Estimates for ideal, clean interfaces

We ran surrogate r2SCAN+rVV10 on TaMoN (001) (P4/nmm) grown on NaMgF3 (101) (Pnma) (remark: this method failed a lab check: work of separation) and found that its work of separation is 0.8 J/m².